Estimates, from a fitted model

For each compound: ML-estimated refraction index; ML-estimated thermal conductivity k [W/(m K)]; ML-estimated elastic modulus [GPa]; ML-estimated formation enthalpy [eV per atom]; ML-estimated Debye characteristic temperature [K]
VH4S3N [Pbcm]: 2.35 2.17 22.3 -0.48 272
Mg(AsF6)2: 1.34 1.99 27.7 -2.54 251
Cs2SCl6: 1.93 0.67 17.8 -1.24 149
LiNdO2: 2.00 2.47 136 -3.11 416
Ca0.3807Cu0.0243Sr0.336Ba0.259F2: 1.41 1.88 84 -4.14 373
PbO0.4S0.6 [Fm-3m]: 4.05 1.58 72 -0.75 178
Al3SbO6: 1.84 4.66 132 -2.90 502
sodium magnesium vanadium oxide (NaMgVO4): 1.81 3.53 121 -2.63 550
KCu2H3S2O10: 1.66 2.10 65 -1.41 395
C12H4NI3O2Se4: 2.22 1.97 14.7 0.13 172
Ag2Ni2(SO4)3: 1.73 1.84 74 -1.32 364
Ir0.9Sb0.8316Sm0.0084Se: 4.23 7.2 198 -0.56 303
Sr2CO3F2: 1.59 1.91 81 -3.13 372
copper zinc oxide (Cu3ZnO4) [Cmmm]: 2.58 5.2 113 -0.99 360
K2CaH12Se2O14: 1.49 0.98 27.7 -1.32 305
Ca0.31Sr0.38Ba0.279Zn0.031F2: 1.46 1.76 79 -4.15 352
Ba2Al0.5Y0.5Cu3O6.85: 2.30 2.47 141 -2.11 394
barium aluminum oxide (BaAl4O7): 1.67 3.57 137 -3.47 519
LiAgSO4: 1.64 1.15 43.7 -1.58 307
Li2Mn2S3O12: 1.58 2.04 69 -1.95 443
K5SiP3: 2.43 1.25 26.1 -0.60 239
manganese aluminum iron oxide (MnAl2FeO6) [Pnma]: 2.13 6.1 247 -2.65 672
Mg6SO5: 1.85 11.3 242 -2.86 797
NaAl(WO4)2: 1.98 2.33 123 -2.50 394
CeH3TiTeO7: 1.95 1.24 84 -2.15 367
CsAlTiSe4: 2.36 0.79 24.3 -1.31 160
Co7Mn3O12F2: 2.47 4.14 157 -1.67 471
potassium gallium silver selenide (K2Ga3AgSe6): 2.33 0.71 35.8 -0.91 190
NaBa3TaO6: 1.96 1.17 112 -3.02 310
Na6I2ClO8F: 1.57 0.99 40.0 -1.40 285
silver scandium selenide (AgScSe2): 3.22 1.08 63 -1.24 216
KDyO2: 1.83 5.1 136 -3.08 395